V5Si3B [P63/mcm]
functional: ML-r2SCAN meta-GGA
Young's modulus: 373 GPa